Machine-learning estimates, not calculations

Formula  Symmetry  System  Functional  Result
rhombohedral AlLaO₃  -  Ni-Hf pair (Niᵢ–Hf_{Al})  ML-predicted DFT-HSE06  binding energy (positive if they attract) (Hf_Al(+1) + Ni_i(+3) → Hf_Al–Ni_i(+4)) -0.45 eV
c-Si  -  Li-Te pair (Liᵢ–Te_{Si})  estimated DFT-HSE06  binding energy (positive if they attract) (Te_Si(+2) + Li_i(+1) → Te_Si–Li_i(+3)) -0.74 eV
cuprite (Cu₂O)  -  F-Mo pair (Fᵢ–Mo_{Cu})  ML-predicted DFT-HSE06  binding energy (positive if they attract) (Mo_Cu(+1) + F_i(-1) → Mo_Cu–F_i(0)) 0.82 eV
cubic AsGa  -  S-Fe pair (S_{As}–Fe_{Ga})  ML-estimated DFT-HSE06  binding energy (positive if they attract) (Fe_Ga(-1) + S_As(+1) → Fe_Ga–S_As(0)) 0.68 eV
alpha-quartz SiO2  P3221  vacancy of O next to interstitial C  ML-predicted DFT-HSE06  binding energy (positive if they attract) (between neutral defects) 2.25 eV
rutile SnO2  P42/mnm  F on O's site next to interstitial Cu  surrogate DFT-HSE06  binding energy (positive if they attract) (F_O(+1) + Cu_i(+2) → F_O–Cu_i(+3)) -0.71 eV
w-AlN  -  Ta-Sc pair (Ta_{Al}–Sc_{Al})  ML-DFT-HSE06  binding energy (positive if they attract) (Sc_Al(0) + Ta_Al(+1) → Sc_Al–Ta_Al(+1)) 0.28 eV
theta-Al2O3  C2/m  Ca on Al's site next to Ti on Al's site  ML-estimated DFT-HSE06  binding energy (positive if they attract) (Ca_Al(+1) + Ti_Al(+1) → Ca_Al–Ti_Al(+2)) -0.08 eV
beta-Ga2O3  C2/m  In on Ga's site next to Li on Ga's site  ML-DFT-HSE06  binding energy (positive if they attract) (In_Ga(0) + Li_Ga(-2) → In_Ga–Li_Ga(-2)) 0.04 eV
monoclinic HfO₂  P2₁/c, #14  Na-vacancy pair (Naᵢ–V_{Hf})  ML-DFT-HSE06  binding energy (positive if they attract) (v_Hf(+1) + Na_i(+1) → v_Hf–Na_i(+2)) 1.48 eV
wurtzite GaN  P63mc  Br on N's site next to Li on Ga's site  surrogate DFT-HSE06  binding energy (positive if they attract) (between neutral defects) 7.06 eV
diamond-cubic Ge  Fd3̄m, #227  O-Co pair (Oᵢ–Coᵢ)  ML-estimated DFT-HSE06  binding energy (positive if they attract) (Co_i(+1) + O_i(0) → Co_i–O_i(+1)) 0.35 eV
romarchite (OSn)  -  Br-Al pair (Br_{O}–Al_{Sn})  ML-DFT-HSE06  binding energy (positive if they attract) (Fermi level at the conduction band's bottom) 0.57 eV
cubic SZn  -  N-Ba pair (Nᵢ–Ba_{Zn})  ML-DFT-HSE06  binding energy (positive if they attract) (Ba_Zn(0) + N_i(-1) → Ba_Zn–N_i(-1)) 0.24 eV
HfO₄Zr  Pc, #7  K-C pair (K_{Hf}–C_{Hf}), an ordered alloy  ML-predicted DFT-HSE06  binding energy (positive if they attract) (between neutral defects) 2.18 eV
cubic CaF₂  -  Na-Be pair (Naᵢ–Be_{Ca})  surrogate DFT-HSE06  binding energy (positive if they attract) (Be_Ca(+1) + Na_i(+1) → Be_Ca–Na_i(+2)) 0.3 eV
cubic AsB  F4̄3m, #216  Sc-N pair (Sc_{B}–N_{As})  ML-estimated DFT-HSE06  binding energy (positive if they attract) (between neutral defects) 1.22 eV
2H-MoS₂  P6₃/mmc, #194  Sb-Ga pair (Sb_{Mo}–Ga_{S})  ML-predicted DFT-HSE06  binding energy (positive if they attract) (Ga_S(+1) + Sb_Mo(-1) + h⁺ → Ga_S–Sb_Mo(+1)) 0.79 eV
β-N₄Si₃  -  Nb-C pair (Nb_{Si}–C_{N})  ML-DFT-HSE06  binding energy (positive if they attract) (C_N(+1) + Nb_Si(+1) → C_N–Nb_Si(+2)) -0.8 eV
zinc-blende GaP  F-43m  vacancy of P next to interstitial Mn  ML-DFT-HSE06  binding energy (positive if they attract) (between neutral defects) 2.45 eV
bixbyite In2O3  Ia-3  Mo on In's site next to interstitial Li  ML-predicted DFT-HSE06  binding energy (positive if they attract) (Mo_In(+3) + Li_i(+1) → Mo_In–Li_i(+4)) -0.97 eV
zinc blende TeZn  -  F-Ca pair (Fᵢ–Ca_{Zn})  ML-estimated DFT-HSE06  binding energy (positive if they attract) (between neutral defects) 0.34 eV
diamond (C)  -  F-F pair (Fᵢ–F_{C})  ML-estimated DFT-HSE06  binding energy (positive if they attract) (between neutral defects) 6.91 eV
zinc blende InP  -  vacancy-K pair (V_{P}–K_{In})  ML-DFT-HSE06  binding energy (positive if they attract) (between neutral defects) 2.58 eV
GaInO₄Zn  P2/m, #10  Re-Ga pair (Re_{Zn}–Ga_{O}), an ordered alloy  estimated DFT-HSE06  binding energy (positive if they attract) (Ga_O(-1) + Re_Zn(+2) → Ga_O–Re_Zn(+1)) 2.08 eV
hexagonal BN  -  Cl-Sc pair (Clᵢ–Sc_{B})  surrogate DFT-HSE06  binding energy (positive if they attract) (between neutral defects) 1.31 eV
wurtzite BeO  -  Sr-Sr pair (Sr_{Be}–Sr_{Be})  surrogate DFT-HSE06  binding energy (positive if they attract) (Sr_Be(+1) + Sr_Be(+1) → Sr_Be–Sr_Be(+2)) 0.35 eV
CuAu-I ordered InGaAs2  P-4m2  Br on As's site next to S on As's site, an ordered alloy  ML-DFT-HSE06  binding energy (positive if they attract) (Fermi level at the valence band's top) -0.51 eV
α-quartz GeO₂  P3₁21, #152  P-Mg pair (P_{Ge}–Mg_{Ge})  ML-DFT-HSE06  binding energy (positive if they attract) (Mg_Ge(+1) + P_Ge(+1) → Mg_Ge–P_Ge(+2)) 0.52 eV
monoclinic O₂Zr  P2₁/c, #14  P-Cl pair (P_{O}–Cl_{O})  surrogate DFT-HSE06  binding energy (positive if they attract) (Cl_O(+1) + P_O(+3) → Cl_O–P_O(+4)) 0.29 eV
MgO  Fm-3m  Sn on Mg's site next to interstitial F  ML-predicted DFT-HSE06  binding energy (positive if they attract) (Sn_Mg(0) + F_i(-1) → Sn_Mg–F_i(-1)) 0.41 eV
4H-CSi  -  As-As pair (As_{Si}–As_{C})  ML-DFT-HSE06  binding energy (positive if they attract) (Fermi level at the valence band's top) -0.53 eV